Values estimated by a neural network for real and hypothetical materials.

Be2SnS4 [P41212], (100) surface; ML-r2SCAN; valence band maximum below the vacuum level 6.5 eV
LuAuO3 [Pnma], (100) surface; ML-r²SCAN+U; valence band maximum below the vacuum level 6.2 eV
H4Si3O4 [P21], (001) face; ML-r2SCAN; valence band maximum below the vacuum level 7.4 eV
K2Cd(SO3)2·2H2O [P-1], (001) face; ML-r²SCAN+rVV10; valence band maximum below the vacuum level 6.1 eV
Tl3YSe3 [P21/m], (010) surface; ML-r2SCAN; valence band maximum below the vacuum level 4.6 eV
Sr6CdTi(BO3)6 [R-3], (11-20) face; ML-r2SCAN; valence band maximum below the vacuum level 4.0 eV
Ca3Y2Sb4 [Pc], (001) face; ML-r2SCAN; valence band maximum below the vacuum level 3.6 eV
SnSe [Pm], (010) surface; ML-r2SCAN; valence band maximum below the vacuum level 4.7 eV
RbSm2CuSe4 [Cmcm], (130) face; ML-r2SCAN (remark: 4f levels left out); valence band maximum below the vacuum level 4.4 eV
Zn5Cl2O12 [P312], (0001) surface; ML-r2SCAN; valence band maximum below the vacuum level 7.3 eV
Ba3AlWN5 [P21/c], (100) face; ML-r2SCAN; valence band maximum below the vacuum level 2.3 eV
Hf2TiO6 [P-62m], (10-10) face; ML-r2SCAN; valence band maximum below the vacuum level 7.6 eV
KSnTe3 [R-3], (0001) surface; ML-r2SCAN; valence band maximum below the vacuum level 4.1 eV
Sr6PoSe5 [R3], (2-1-13) face; ML-r²SCAN+rVV10; valence band maximum below the vacuum level 4.5 eV
Ca3Zn2O5 [P21/m], (20-1) surface; ML-r2SCAN; valence band maximum below the vacuum level 4.4 eV
SClF [P213], (110) surface; ML-r2SCAN; valence band maximum below the vacuum level 7.2 eV